Machine-learning estimates, not calculations

[surrogate HSE06] ferroelectric orthorhombic HfO2, copper–nitrogen defect pair (Cu_i–N_i): complex binding energy for Cu_i^{+2} + N_i^{+2} ⇌ (Cu_i-N_i)^{+4} (isolated defects minus complex) = -0.38 eV